Estimated by a model fitted to DFT

Task: estimate the ML-r2SCAN result for vacancy-assisted Cr on Co sites (with V_Co) in Co (P63/mmc) (hcp).
Answer: activation energy for migration 0.76 eV

Q: What does ML-HSE06 give for substitutional Y on the La site paired with Ge occupying one La site at nearest-neighbour distance in rhombohedral LaAlO3?
A: The binding energy (positive if they attract) (Fermi level at mid-gap) is 0.11 eV.

Task: estimate the ML-estimated r2SCAN result for the 0 state of the interstitial Co atom in SiGe, ordered as zinc blende (the real alloy is random).
Answer: rate-limiting migration barrier 0.39 eV

Task: estimate the ML-predicted HSE06 result for a nearest-neighbor pair of Bi replacing a Si atom and Ag on the Si site in diamond cubic Si (Fd-3m).
Answer: binding energy (positive if they attract) (Ag_Si(-1) + Bi_Si(0) → Ag_Si–Bi_Si(-1)) 1.21 eV

Q: What does estimated HSE06 give for Cl on O's site next to interstitial Cr in α-Al2O3 (R-3c) (remark: shallow levels aren't counted)?
A: The transition level above valence band (+4/+3) is 1.3 eV.

Q: What does ML-predicted HSE06 give for a P_C substitution next to a vacant C site in 4H-SiC?
A: The binding energy of the -1 complex is 1.9 eV.

Task: estimate the ML-predicted r2SCAN result for W_int^+2 in ZrO2 (tetragonal).
Answer: migration energy 2.51 eV

Task: estimate the surrogate HSE06 result for a nearest-neighbor pair of substitutional Si on the La sublattice and substitutional C on the La sublattice in hexagonal La2O3.
Answer: neutral-state association energy 2.46 eV

Task: estimate the estimated HSE06 result for a nearest-neighbor pair of substitutional Mn on the Ga sublattice and substitutional Hf on the Ga sublattice in hexagonal GaN.
Answer: binding energy (Fermi level at mid-gap) 0.62 eV

Q: What does estimated HSE06 give for interstitial Cl next to Na occupying one Mg site in rock-salt MgO?
A: The binding energy (positive if they attract) (Na_Mg(0) + Cl_i(+1) → Na_Mg–Cl_i(+1)) is 0.69 eV.

Task: estimate the surrogate r2SCAN result for interstitial gold diffusion in CdTe (F-43m) (zinc-blende, charge -1).
Answer: kinetic barrier to long-range diffusion 0.71 eV

Q: What does ML-predicted HSE06 give for Cl in place of one As atom paired with W substituting for Ga in cubic GaAs?
A: The binding energy (positive if they attract) (between neutral defects) is 1.11 eV.

Q: What does ML-estimated HSE06 give for the Ti_Hf-Li_i pair in HfO2 (Pca21)?
A: The fixed-charge binding energy (q = +2) is 0.33 eV.

Task: estimate the ML-estimated HSE06 result for substitutional lithium on the indium sublattice paired with interstitial hydrogen in zinc-blende InP (F-43m).
Answer: charge-conserving binding energy for Li_In(-1) + H_i(+1) → Li_In–H_i(0) 1.11 eV

Q: What does ML-estimated HSE06 give for the Si_Zn-C_i complex in wurtzite ZnO?
A: The association energy for Si_Zn(+2) + C_i(0) + e⁻ → Si_Zn–C_i(+1) is 0.37 eV.

Task: estimate the estimated HSE06 result for a B_N substitution next to Zn at a B site in hexagonal BN.
Answer: pair binding energy at total charge +1 3.22 eV

Task: estimate the surrogate HSE06 result for the Al vacancy with the Cl_N substitutional defect as its nearest neighbour in 2H-AlN.
Answer: binding energy, neutral complex from neutral partners 9.5 eV

Q: What does estimated HSE give for a N substitutional on O paired with an interstitial vanadium atom in bixbyite In2O3?
A: The association energy (EF at the CBM, > 0 is attractive) is 1.15 eV.

Task: estimate the ML-predicted HSE06 result for the Cd_Ga-H_i complex in beta-Ga2O3 (C2/m).
Answer: complex binding energy for total charge 0 0.69 eV

Task: estimate the surrogate HSE06 result for the 0 state of Ag interstitial in GeO2 (α-quartz).
Answer: migration barrier 0.18 eV

Task: estimate the surrogate HSE06 result for a nearest-neighbor pair of a Zr_Si substitution and a P atom occupying a Si site in Si2N2O (Cmc21) (remark: shallow levels aren't counted).
Answer: ε(-1/-3) above the valence band maximum 5.99 eV

Q: What does ML-predicted HSE06 give for La on Si's site next to Lu on Si's site in beta-Si3N4 (P63/m)?
A: The equilibrium binding energy at mid-gap is -0.35 eV.

Task: estimate the ML-HSE06 result for the first-neighbour pair formed by interstitial Na and the F_S substitutional defect in bulk 2H-WS2.
Answer: charge-neutral pair binding energy 0.9 eV

Q: What does surrogate HSE06 give for O at a C site paired with interstitial C in cubic diamond (C) (remark: shallow levels aren't counted)?
A: The transition level below conduction band (+1/0) is 3.97 eV.

Task: estimate the ML-predicted HSE06 result for Ag_i [+2] in ZrSiO4 (I41/amd) (zircon-type).
Answer: migration enthalpy 0.32 eV

Task: estimate the ML-HSE06 result for the 1NN complex of interstitial K with Na occupying one Si site in α-quartz SiO2 (remark: shallow levels aren't counted).
Answer: 0/-1 level, VBM-referenced 2.7 eV

Task: estimate the estimated HSE06 result for N on Sb's site next to Si on Sb's site in zinc-blende GaSb.
Answer: charge-neutral pair binding energy -0.09 eV

Q: What does ML-HSE06 give for a nearest-neighbor pair of Y substituting for Sn and W substituting for Sn in litharge-type SnO (remark: shallow levels aren't counted)?
A: The ε(+2/+1) above the valence band maximum is 0.26 eV.

Task: estimate the estimated HSE06 result for a Mo_Ga substitution paired with a Se_P substitution in zinc-blende GaP.
Answer: binding energy of the neutral pair 1.31 eV

Task: estimate the ML-estimated HSE06 result for a nearest-neighbor pair of a manganese interstitial and an extra, interstitial cobalt atom in cubic Y2O3 (Ia-3) (remark: shallow levels aren't counted).
Answer: thermodynamic charge transition level (+6/+5) from the valence band 0.44 eV

Task: estimate the ML-predicted HSE06 result for a nearest-neighbor pair of a C_i interstitial and a Cd_Be substitution in wurtzite BeO (P63mc).
Answer: energy gain upon Cd_Be(0) + C_i(+2) → Cd_Be–C_i(+2) 0.55 eV

Q: What does ML-r2SCAN give for the interstitial Bi atom, q = +5 in TiO2 (anatase)?
A: The kinetic barrier to long-range diffusion is 2.02 eV.